ML-HSE06 hybrid DFT predicts that a (112)-oriented surface of BaMnAsF (P4/nmm) (from the bulk band edges) has a VBM depth below vacuum of 3.83 eV.